Estimated by a model fitted to DFT

Task: estimate the ML-estimated HSE06 result for migration of interstitial B in HfSiO4 in I41/amd (zircon-type, charge +1).
Answer: migration energy 1.27 eV

Q: What does surrogate HSE06 give for the Ca_Ga-Y_Ga pair in wurtzite GaN in P63mc (remark: shallow levels aren't counted)?
A: The +1/0 ionization level above the VBM is 0.11 eV.

Task: estimate the ML-estimated HSE06 result for the As-on-O substitution adjacent to a single Ge atom replacing In in bixbyite In2O3.
Answer: complex binding energy with E_F at the host's own trapped hole's level -0.91 eV

Task: estimate the estimated r2SCAN result for the -1 state of the Br interstitial in GaSb (zinc-blende).
Answer: migration barrier 0.91 eV

Task: estimate the ML-estimated r2SCAN result for S_C bound to a nearest-neighbour C vacancy in the +1 charge state in 3C-SiC.
Answer: migration barrier 4.69 eV

Q: What does ML-predicted HSE06 give for substitutional Lu on the Si sublattice paired with P substituting for Si in alpha-quartz SiO2?
A: The binding energy evaluated at mid-gap is 1.57 eV.

Task: estimate the ML-HSE06 result for the Sc-on-Hf substitution and interstitial K side by side in monoclinic HfO2.
Answer: binding energy (positive if they attract) (Sc_Hf(0) + K_i(+1) → Sc_Hf–K_i(+1)) 0.36 eV

Q: What does surrogate HSE06 give for Mn at a site normally held by Al and Zn occupying one Al site on neighbouring sites in wurtzite AlN in P63mc (remark: shallow levels aren't counted)?
A: The transition level above valence band (+1/0) is 1.1 eV.

Q: What does surrogate r2SCAN give for Fe(i)^0 in Al2O3 (corundum)?
A: The migration barrier is 2.17 eV.

Task: estimate the ML-estimated HSE06 result for the 1NN complex of interstitial Cu with the Be interstitial in zinc-blende ZnS (remark: shallow levels aren't counted).
Answer: ε(+3/+1) above the valence band maximum 1.67 eV

Task: estimate the ML-HSE06 result for Bi in interstitial configuration, q = +1 in bixbyite Y2O3.
Answer: energy barrier for diffusion (excluding formation) 1.24 eV

Task: estimate the ML-estimated HSE06 result for Cd on Ga's site next to Hf on In's site in InGaZnO4 in P2/m (an ordered alloy).
Answer: charge-conserving binding energy for Cd_Ga(0) + Hf_In(+1) → Cd_Ga–Hf_In(+1) 0.19 eV

Q: What does ML-predicted r2SCAN give for mobile interstitial S in the -2 charge state in zinc-blende ZnTe?
A: The migration barrier is 1.27 eV.

Task: estimate the ML-HSE06 result for the Cl_O-Na_La complex in rhombohedral LaAlO3.
Answer: binding energy at E_F = the valence band's top 1.05 eV

Q: What does surrogate HSE06 give for I at an O site next to a Mg_Sn substitution in tetragonal rutile SnO2?
A: The binding energy, neutral complex from neutral partners is 4 eV.

Q: What does ML-estimated HSE06 give for the C_B substitutional defect adjacent to the Hf_B substitutional defect in h-BN in P63/mmc (remark: shallow levels aren't counted)?
A: The +2/+1 thermodynamic level (from VBM) is 2.5 eV.

Q: What does surrogate HSE06 give for Mg substituting for W paired with a Ta atom occupying a W site in 2H-WS2?
A: The binding energy associated with Mg_W(-3) + Ta_W(-1) → Mg_W–Ta_W(-4) is -1.51 eV.

Task: estimate the ML-r2SCAN result for He interstitial with charge 0 in tetragonal ZrO2.
Answer: migration energy 1.23 eV

Q: What does estimated HSE06 give for Au on Si's site next to interstitial Cl in silicon?
A: The binding energy (positive if they attract) (between neutral defects) is 1.64 eV.

Q: What does estimated r2SCAN give for Ag migration by the interstitial mechanism in Ga2O3 in C2/m (β-phase, charge +2)?
A: The migration barrier is 0.3 eV.

Q: What does ML-predicted HSE06 give for a complex of the Cu_Hf substitutional defect and As on the Hf sublattice at nearest-neighbour separation in HfZrO4 in Pc (an ordered alloy)?
A: The fixed-charge binding energy (q = -1) is 0.77 eV.

Q: What does ML-estimated HSE06 give for Al on Ti's site next to interstitial Cr in rutile TiO2 (remark: shallow levels aren't counted)?
A: The (+2/+1) level measured from the valence band maximum is 1.78 eV.

Q: What does estimated HSE06 give for a vacant Si site as a nearest neighbour of Ta on the Ge sublattice in zinc-blende SiGe in F-43m (an ordered alloy) (remark: shallow levels aren't counted)?
A: The transition level for -1/-2 relative to the VBM is 0.83 eV.

Q: What does ML-estimated r2SCAN give for Zr(Cd) diffusing via V(Cd) with charge 0 in CdTe in F-43m (zinc-blende)?
A: The migration barrier is 1.26 eV.